Crystal	Case	Functional	Remark	Result
NbPt2 on InGaAs2(110)	-	ML-r²SCAN with HSE06 band edges	this method failed a lab check	n-SBH -0.07 eV
α-Ge3N4	Ge-site As	ML-DD-RSH-CAM	further charges may be stable	charge-state transition level (0/+) referenced to the VBM 3.67 eV